Predictions of a model fitted to DFT for possibly hypothetical materials:

Task: estimate the ML-r2SCAN+rVV10 result for lanthanum fluoride selenide (10-12) with a potassium iodide (100) overlayer, coincidence cell 2 (remark: this method failed a lab check).
Answer: work of separation 0.5 J/m²

Q: What does ML-r2SCAN+rVV10 give for P21212 As2SO6(001) on Cmcm ScSi(010), fit 3 (remark: this method failed a lab check)?
A: The work of separation is 1.6 J/m².

Task: estimate the ML-r2SCAN+rVV10 result for aluminum fluoride (11-20) with a copper aluminum ditelluride (001) overlayer (remark: this method failed a lab check).
Answer: work of separation 0.4 J/m²

Task: estimate the ML-r2SCAN+rVV10 result for germanium(111) with an AlGaN₂(100) [wurtzite (11-20)] overlayer (remark: this method failed a lab check).
Answer: work of separation 1.8 J/m²

Task: estimate the ML-r2SCAN+rVV10 result for AlInN₂(100) [wurtzite (11-20)] with a magnesium aluminate (100) overlayer (remark: this method failed a lab check).
Answer: work of separation 3.1 J/m²

Q: What does ML-r2SCAN+rVV10 give for P6/mmm LaZn5(0001) on F-43m AlP(110) (remark: this method failed a lab check)?
A: The work of separation is 1.6 J/m².

Task: estimate the ML-r2SCAN+rVV10 result for Pm-3m TiIr3(110) on R-3 CaPtF6(11-20), fit 2 (remark: this method failed a lab check).
Answer: work of separation 2.8 J/m²

Q: What does ML-r2SCAN+rVV10 give for CuBS₂(101) with a Pt₂Te₃(0001) overlayer (remark: this method failed a lab check)?
A: The work of separation is 0.5 J/m².

Task: estimate the ML-r2SCAN+rVV10 result for lanthanum copper oxyselenide (100) with a titanium disilicide (010) [Cmcm] overlayer (remark: this method failed a lab check).
Answer: work of separation 1.6 J/m²

Q: What does ML-r2SCAN+rVV10 give for R-3m BaNiF6(10-10) on F-43m InSb(110) (remark: this method failed a lab check)?
A: The work of separation is 1.3 J/m².

Q: What does ML-r2SCAN+rVV10 give for barium hexafluorogermanate (01-12) with a t-ZrO₂(001) overlayer (remark: this method failed a lab check)?
A: The work of separation is 0.7 J/m².

Q: What does ML-r2SCAN+rVV10 give for cobalt disilicide (110) with a magnesium sulfide (100) overlayer, coincidence cell 2 (remark: this method failed a lab check)?
A: The work of separation is 0.9 J/m².